A fitted model's guesses for materials that may not exist

We ran ML-r2SCAN+rVV10 with HSE06 band edges on I4/mcm KInTe2(211) on Fm-3m ZrO2(110), fit 2 and found that its valence band offset of KInTe2 with respect to ZrO2 is 2.31 eV. We ran ML-r2SCAN+rVV10 with HSE06 band edges on orthorhombic CsPbBr3(010) covered by tetragonal Cu2ZnSiTe4(001) and found that its valence band offset of Cu2ZnSiTe4 with respect to CsPbBr3 is 0.95 eV. When cubic InSb(110) covered by cubic CaSe(100) is calculated with ML-r2SCAN+rVV10 with HSE06 band edges, the valence band offset of CaSe with respect to InSb is -1.17 eV. When cubic InP(100) covered by hexagonal MoS2(0001) is calculated with ML-r2SCAN+rVV10 with HSE06 band edges, the valence band offset of MoS2 with respect to InP is -0.59 eV. We ran ML-r2SCAN+rVV10 with HSE06 band edges on Fdd2 PdF4(100) on P4/nmm PrSF(001) (remark: 4f levels left out) and found that its valence band offset of PdF4 with respect to PrSF is -1.34 eV. When R-3m KLaS2(10-14) on I-42d CuInSe2(110), fit 2 is calculated with ML-r2SCAN+rVV10 with HSE06 band edges, the valence band offset of KLaS2 with respect to CuInSe2 is -1.36 eV. We ran ML-r2SCAN+rVV10 with HSE06 band edges on trigonal CaMg2As2(0001) covered by tetragonal SnO2(100) and found that its valence band offset of SnO2 with respect to CaMg2As2 is -3.25 eV. We ran ML-r2SCAN+rVV10 with HSE06 band edges on orthorhombic CaTiO3(010) covered by cubic GeTe(100) and found that its valence band offset of GeTe with respect to CaTiO3 is 3.56 eV. We ran ML-r2SCAN+rVV10 with HSE06 band edges on hexagonal AlN(10-10) covered by monoclinic Ga2O3(100), fit 2 and found that its valence band offset of Ga2O3 with respect to AlN is -1.53 eV. When tetragonal InPS4(100) covered by rhombohedral ZnGeO3(0001) is calculated with ML-r2SCAN+rVV10 with HSE06 band edges, the valence band offset of ZnGeO3 with respect to InPS4 is 0.45 eV. We ran ML-r2SCAN+rVV10 with HSE06 band edges on vacancy-ordered double perovskite Cs2ZrCl6(110) covered by orthorhombic GeSe(001) and found that its valence band offset of GeSe with respect to Cs2ZrCl6 is 3.34 eV. When tetragonal BaSe3(100) covered by orthorhombic OsAs2(010) is calculated with ML-r2SCAN+rVV10 with HSE06 band edges, the valence band offset of OsAs2 with respect to BaSe3 is 0.02 eV. We ran ML-r2SCAN+rVV10 with HSE06 band edges on Pm-3m K3AuO(110) on P-4m2 AlGaAs2(112) [zincblende (110)] and found that its valence band offset of K3AuO with respect to AlGaAs2 is 0.83 eV. When cubic Rb3AuO(100) covered by orthorhombic Ta3N5(001) is calculated with ML-r2SCAN+rVV10 with HSE06 band edges, the valence band offset of Ta3N5 with respect to Rb3AuO is -0.15 eV. We ran ML-r2SCAN+rVV10 with HSE06 band edges on cubic antiperovskite K3AuO(110) covered by tetragonal LaCuOS(102) and found that its valence band offset of LaCuOS with respect to K3AuO is 0.04 eV. We ran ML-r2SCAN+rVV10 with HSE06 band edges on hexagonal BeO(10-10) covered by hexagonal Li3P(0001) and found that its valence band offset of Li3P with respect to BeO is 4.65 eV. We ran ML-r2SCAN+rVV10 with HSE06 band edges on hexagonal Al5C3N(0001) covered by monoclinic Gd3BiO3(100) (remark: 4f levels left out) and found that its valence band offset of Gd3BiO3 with respect to Al5C3N is 2.48 eV. We ran ML-r2SCAN+rVV10 with HSE06 band edges on B1 KI(100) covered by orthorhombic ZnSiN2(010) and found that its valence band offset of ZnSiN2 with respect to KI is -0.09 eV. When I41/amd TiO2(112) on I4/mmm Ca4P2O(001) is calculated with ML-r2SCAN+rVV10 with HSE06 band edges, the valence band offset of TiO2 with respect to Ca4P2O is -3.26 eV. We ran ML-r2SCAN+rVV10 with HSE06 band edges on P42/mnm TiO2(110) on Pmn21 Ag3PS4(010) and found that its valence band offset of TiO2 with respect to Ag3PS4 is -2.07 eV. We ran ML-r2SCAN+rVV10 with HSE06 band edges on monoclinic PrNbO4(22-1) covered by rhombohedral GeTe(11-20) (remark: 4f levels left out) and found that its valence band offset of GeTe with respect to PrNbO4 is 3.79 eV. When tetragonal K2HgO2(001) covered by emplectite BiCuS2(100) is calculated with ML-r2SCAN+rVV10 with HSE06 band edges, the valence band offset of BiCuS2 with respect to K2HgO2 is 0.86 eV. We ran ML-r2SCAN+rVV10 with HSE06 band edges on tetragonal SnO2(100) covered by perovskite KTaO3(100), fit 2 and found that its valence band offset of KTaO3 with respect to SnO2 is 0.73 eV. When cubic Cu3TaSe4(110) covered by rhombohedral AlF3(10-14) is calculated with ML-r2SCAN+rVV10 with HSE06 band edges, the valence band offset of AlF3 with respect to Cu3TaSe4 is -6.65 eV. When 4H SiC(11-20) on P42/mnm MgH2(100) is calculated with ML-r2SCAN+rVV10 with HSE06 band edges, the valence band offset of SiC with respect to MgH2 is 1.73 eV. We ran ML-r2SCAN+rVV10 with HSE06 band edges on rock-salt PbPo(110) covered by rhombohedral NiCl2(0001) and found that its valence band offset of NiCl2 with respect to PbPo is -3.29 eV. We ran ML-r2SCAN+rVV10 with HSE06 band edges on cubic LiI(100) covered by tetragonal Hg2GeSe4(001) and found that its valence band offset of Hg2GeSe4 with respect to LiI is 0.45 eV. When P212121 As2O5(100) on F-43m ZnTe(100) is calculated with ML-r2SCAN+rVV10 with HSE06 band edges, the valence band offset of As2O5 with respect to ZnTe is -3.39 eV. We ran ML-r2SCAN+rVV10 with HSE06 band edges on chalcopyrite CuBS2(101) covered by tetragonal HfO2(001) and found that its valence band offset of HfO2 with respect to CuBS2 is -3.41 eV. We ran ML-r2SCAN+rVV10 with HSE06 band edges on PbFCl-type BaHCl(001) covered by tetragonal AlGaAs2(100) [zincblende (110)] and found that its valence band offset of AlGaAs2 with respect to BaHCl is 1.69 eV. When cubic SrZrO3(100) covered by trigonal TiS2(0001) is calculated with ML-r2SCAN+rVV10 with HSE06 band edges, the valence band offset of TiS2 with respect to SrZrO3 is 0.55 eV. When orthorhombic SrZrO3(010) covered by monoclinic CaGa4O7(110), fit 2 is calculated with ML-r2SCAN+rVV10 with HSE06 band edges, the valence band offset of CaGa4O7 with respect to SrZrO3 is -0.28 eV.